Estimated by a model fitted to DFT

1. 4H-SiC, complex formed by H at an interstitial site and substitutional Sn on the C site (H_i–Sn_C): surrogate HSE06 (remark: shallow levels aren't counted) (−/+) defect level above the top of the valence band 2.01 eV
2. monoclinic HfO2 [P21/c, monoclinic], complex formed by N at an interstitial site and substitutional Al on the Hf site (N_i–Al_Hf): surrogate HSE06 (remark: shallow levels aren't counted) (2−/0) defect level above the top of the valence band 3.07 eV